- CdBeSe₂ [No. 115]: ML-DFT-HSE06 estimated Eg 2.54 eV
- Ba₃P₁₄ [No. 14]: ML-G0W0 with spin-orbit coupling estimated Eg 2.75 eV
- Hf3IrCl7O [P63mc]: ML-vdW-DF-cx estimated Eg 1.84 eV
- SiH₃₇C₂₆SClO₆ [No. 11]: ML-DFT-HSE06 estimated Eg 4.45 eV
- interface between Cu(001) and C54-type TiSi₂(111): ML-r2SCAN+rVV10 (remark: this method failed a lab check) separation work 2.86 J/m²
- interface between RuO₂ and β-Ga₂O₃(001): ML-r2SCAN with HSE06 band edges (remark: this method failed a lab check) Schottky barrier to the conduction band 1.64 eV
- Nb₃SbS₈ [No. 186]: ML-DFT-r2SCAN plasma frequency 1.81 eV
- ditin trisulfide [No. 62], vacancy-mediated S self-diffusion, ion charge: -2, path: the easiest: ML-r2SCAN+rVV10 on a learned potential's paths migration barrier 0.76 eV
- Ba2TmCu3O6 [P4/mmm]: ML-DFT-HSE06 optical dielectric constant 4.50
- Ru₃Ge [No. 221], Ru and Ge on each other's sites, charge: 0: ML-DFT-r2SCAN site-exchange energy for two neighboring atoms 0.64 eV
- Ga(010) on SrF2(110) (fluorite structure): ML-r2SCAN+rVV10 with HSE06 band edges Schottky barrier to the conduction band 3.83 eV
- a-Ta₀.₇Ga₀.₃O₂.₂ on an InGaAs₂ substrate: ML-r2SCAN with hybrid band edges, after melting in r2SCAN (remark: this method failed a lab check) electron tunneling barrier 2.20 eV
- Nb₃Ni₂Pt₄ [No. 166]: ML-DFT-r2SCAN enthalpy of formation -0.50 eV per atom
- Ba4BiInO8 [Cmmm], Bi and In on each other's sites, charge: 0: ML-DFT-r2SCAN site-exchange energy for two neighboring atoms 0.53 eV
- Im3̄m Na(100) on top of P4̄2₁c Pd₄S(110), lattice match 3: ML-r2SCAN+rVV10 (remark: this method failed a lab check) ideal work of separation (W_sep) 1.95 J/m²
- amorphous zinc gallium indium oxide (Ga/(Zn+Ga+In) = 0.22, In/(Zn+Ga+In) = 0.14): ML-r2SCAN+rVV10 (remark: a learned potential made the glass) E_form -1.69 eV per atom
- Mg₃Mo gate on a-ZrO₂: ML-DFT-r2SCAN (remark: a learned potential made the glass; this method failed a lab check) metal gate effective work function 3.55 eV
- amorphous Sb19As24Se53Te4: an ML model of a learned potential density 4.77 g/cm³
- Ra₂BiO₄ [No. 139]: ML-DFT-r2SCAN enthalpy of formation -2.15 eV per atom
- Ca₃AlN₃ [No. 14], (100)-oriented surface, from the bulk band edges: ML-DFT-r2SCAN IP 2.36 eV
- a-Te₀.₇₆Ge₀.₁₁Sb₀.₀₈Al₀.₀₅: an ML model of a learned potential density 5.54 g/cm³
- interface between Co(0001) and B-terminated ZrB₂(0001): ML-r2SCAN+rVV10 (remark: this method failed a lab check) separation work 5.15 J/m²
- Ga₃₂Sb₁₆P₁₅N [No. 82], (121)-oriented surface: ML-DFT-r2SCAN surface energy σ 0.71 J/m²
- CdRh2SnO6 [R3]: ML-DFT-r2SCAN static dielectric constant ε0 13.8